A fitted model's guesses for known or invented materials:

| Crystal | Symmetry | Case | Functional | H2O adsorption energy (HSE06) [eV] |
|---|---|---|---|---|
| monoclinic Nb15Cu2Ba10Rb3O50 | P2/m, monoclinic | (001) facet | an ML model of the study of adsorption in HSE06 (starting from r2SCAN's structures) | -0.68 |